Surrogate-model predictions

[estimated r2SCAN+rVV10] P6422 TaSi2(10-11) on R-3m RbDyS2(0001) (remark: this method failed a lab check: work of separation): separation work = 0.4 J m-2
[estimated r2SCAN+rVV10] cubic InP (100)/rhombohedral LiRhO2 (10-14) junction: separation work = 1.5 J m-2
[estimated r2SCAN+rVV10] Ag (111) deposited on Ni2B (101) (CuAl2 structure) (remark: this method has passed no lab check, and failed one on pairs that react): ideal work of separation (W_sep) = 2.8 J m-2
[estimated r2SCAN+rVV10] cubic Fe3Al (110)/cubic MgAl2O4 (110) junction (remark: this method failed a lab check: work of separation): separation work = 1.8 J m-2
[estimated r2SCAN+rVV10] monoclinic Nb6C5 (021)/tetragonal TaMoN (001) junction: separation work = 2 J m-2
[estimated r2SCAN+rVV10] orthorhombic CuTe (001)/hexagonal TiB2 (10-12) junction: separation work = 1.4 J m-2
[estimated r2SCAN+rVV10] P-3m1 Ni2In3(0001) on R-3m YOF(01-12) (remark: this method failed a lab check: work of separation): separation work = 0.6 J m-2
[estimated r2SCAN+rVV10] cubic HoRh (110)/trigonal NiTe2 (0001) junction: separation work = 2 J m-2
[estimated r2SCAN+rVV10] cubic Mo3Ga (100)/cubic PbSe (100) junction (remark: this method failed a lab check: work of separation): separation work = 2 J m-2
[estimated r2SCAN+rVV10] orthorhombic BiTi8O7 (010)/cubic Ge (100) junction (remark: this method failed a lab check: work of separation): separation work = 1.7 J m-2
[estimated r2SCAN+rVV10] cubic CoSi2 (111)/tetragonal SrTiN2 (001) junction (remark: this method failed a lab check: work of separation): separation work = 1 J m-2
[estimated r2SCAN+rVV10] K(110) on Si-ended W5Si3(110) (W5Si3 structure) (remark: this method has passed no lab check, and failed one on pairs that react): ideal work of separation (W_sep) = 1 J m-2
[estimated r2SCAN+rVV10] orthorhombic Pd3S (001)/tetragonal TiAlN2 (001) [rock salt (100)] junction: separation work = 2.2 J m-2
[estimated r2SCAN+rVV10] hexagonal AlB2 (0001)/rhombohedral Sr3P2O8 (0001) junction (remark: this method failed a lab check: work of separation): separation work = 0.5 J m-2
[estimated r2SCAN+rVV10] Fm-3m ThO2(111) on Fm-3m LiF(100): separation work = 0.5 J m-2
[estimated r2SCAN+rVV10] trigonal Pr2O2S (01-11)/trigonal Sm2O2S (01-11) junction: separation work = 1.7 J m-2
[estimated r2SCAN+rVV10] orthorhombic CuSe2 (001)/orthorhombic AgCu2PS4 (010) junction (remark: this method failed a lab check: work of separation): separation work = 0.6 J m-2
[estimated r2SCAN+rVV10] orthorhombic GeF2 (100)/cubic CaSe (100) junction: separation work = 0.5 J m-2
[estimated r2SCAN+rVV10] P4/mbm YB4(100) on P-3m1 Ag2F(10-10): separation work = 2.4 J m-2
[estimated r2SCAN+rVV10] rhombohedral ZnSnF6 (01-12)/monoclinic AlGa3N4 (010) [wurtzite (11-20)] junction: separation work = 1.8 J m-2
[estimated r2SCAN+rVV10] Pd (001) deposited on LiAlO2 (100) (γ-LiAlO2 structure) (remark: this method failed a lab check: a work of adhesion's change between two substrates): ideal work of separation (W_sep) = 0.8 J m-2
[estimated r2SCAN+rVV10] hexagonal VB2 (10-12)/cubic SmRh (100) junction: separation work = 4.4 J m-2
[estimated r2SCAN+rVV10] cubic Fe (111)/cubic Co2FeAl (111) junction: separation work = 6 J m-2
[estimated r2SCAN+rVV10] Fd-3m YNi2(110) on Pca21 ZrO2(110) (remark: this method failed a lab check: work of separation): separation work = 2.6 J m-2